Estimates for ideal, clean interfaces

Pnma Sb₂Se₃ (100)/P3̄m1 SrMg₂Sb₂ (0001) stack by estimated r2SCAN+rVV10 => work of separation 0.37 J/m²
Pnma LaYO₃ (110)/I4̄2d MgSiAs₂ (100) stack by estimated r2SCAN+rVV10 => work of separation 1.99 J/m²
P6₃/mmc K₃As (101̄0)/R3̄c InF₃ (011̄2) stack by estimated r2SCAN+rVV10 => work of separation 1.33 J/m²
Pm3̄m TbHg (100)/Fm3̄m CoSi₂ (111) stack by estimated r2SCAN+rVV10 => work of separation 3.25 J/m²